ML-r²SCAN predicts that BiHg4Ra8Sn3 [No. 25] has an enthalpy of formation of -0.64 eV atom⁻¹.
ML-r²SCAN predicts that Ga6CuReBi4 [C2/m] has a Drude plasma energy ħΩ_p of 3.31 eV.
ML-HSE predicts that SrCuV2O7 [P21/c] has an optical permittivity ε_opt of 3.75.
ML-r2SCAN+rVV10 gives amorphous Zn45In37Al10Ga8 oxide (remark: a learned potential made the glass) a ρ of 5.87 g cm⁻³.
ML-r²SCAN gives AuBaO5Ta [No. 156] an ion-clamped dielectric constant (r²SCAN) of 4.92.
ML-r2SCAN+rVV10 with HSE06 band edges gives monolayer MoSi2N4 on Sn(101) (remark: this method failed a lab check) an electron Schottky barrier of 0.44 eV.
ML-GGA-PBEsol predicts that CN3Ti5 [No. 160] has a predicted electronic band gap of 0.00 eV.
ML-HSE gives amorphous Si21.2Al18.8O39N21 (remark: a learned potential made the glass) a predicted band gap including tail states of 4.43 eV.
ML-r2SCAN+rVV10 predicts that Fm-3m NaCl (100)/Pbcn Rh2S3 (100) (remark: this method failed a lab check) has a work of separation (WoS) of 0.48 J/m^2.
ML-r2SCAN+rVV10 predicts that Bi3C5Sr2 [No. 99] has an enthalpy of formation of -0.22 eV atom⁻¹.
ML-r²SCAN gives As2Ga2O7Rb2 [No. 164] a me* of 0.99 mₑ.
ML-r2SCAN+rVV10 with HSE06 band edges gives monolayer GeS on ZrSiS (remark: this method failed a lab check) an electron Schottky barrier of 1.60 eV.
ML-r2SCAN+rVV10 predicts that GeTeS [P21/c] has a static k value of 10.2.
ML-r2SCAN+rVV10 predicts that Ir2Si2Sn [No. 139] has a G-modulus of 70 GPa.
ML-r2SCAN+rVV10 gives tantalum diantimonide (TaSb2) [No. 160] (remark: without LO-TO splitting) a maximum zone-center phonon frequency (no LO-TO splitting) of 212 cm^-1.
ML-GGA-PBEsol gives LiInSi [P63/mmc] an enthalpy of formation of -0.09 eV atom⁻¹.
ML-HSE predicts that AgGaO8W2 [No. 13] has an optical permittivity ε_opt of 4.63.
ML-r²SCAN gives an AlCZr3(130) slab [No. 63] a work function Φ of 3.81 eV.
ML-r2SCAN+rVV10 gives amorphous Si56Mo36Ca8 oxynitride with 40% N (remark: a learned potential made the glass) a formation energy of -2.02 eV atom⁻¹.
ML-r2SCAN+rVV10 with HSE06 band edges predicts that a Fm-3m VH2 (111) contact on Fm-3m Na2S (111) (remark: this method failed a lab check) has an electron Schottky barrier of 1.89 eV.
ML-r²SCAN predicts that a Rh3Sn gate on HfO2 (remark: a learned potential made the glass; this method failed a lab check) has a Φm,eff of 4.52 eV.
ML-r²SCAN predicts that GdMnIn2W [Pnma] has a B0 of 90 GPa.
ML-HSE gives HoPtSn [No. 47] (remark: 4f levels left out) a predicted electronic band gap of 0.00 eV.
ML-r2SCAN+rVV10 with HSE06 band edges gives monolayer WSSe (Se side down) supported on Rh (110) (remark: this method failed a lab check) an electron Schottky barrier of 1.08 eV.